The numbers that follow are not calculations or measurements: all are machine-learned estimates of what the specified method would give. Some random noise has been added.

The neutral-state binding energy for the nearest-neighbour configuration of a single Ta interstitial and substitutional Al on the Si site in silicon, according to surrogate HSE06, is 1.5 eV.
The surrogate HSE06 number for the defect-pair binding energy of one In atom in place of a host Ge atom paired with Re substituting for Ge at nearest-neighbour distance in SiGe, ordered as zinc blende (the real alloy is random) (remark: all defects neutral) is 0.5 eV.
For a system consisting of the defect in germanium made by adding an interstitial Pd atom to a monovacancy with four C substituted in its first shell, the surrogate HSE06 interstitial binding energy (relative to the existing neutral cluster and a distant neutral interstitial, positive if bound) is about 2.41 eV.
Estimated binding energy (neutral pair relative to its separate neutral parts, positive if bound) for SiGe, ordered as zinc blende (the real alloy is random) containing the Mn_i defect and the Mn interstitial as nearest neighbours (surrogate HSE06): about 1.26 eV.
Here the binding energy for a substitutional Mg atom adjacent to an interstitial Cr atom in Ge (Fd-3m) (remark: all defects neutral) is given by surrogate HSE06 as 1.9 eV.
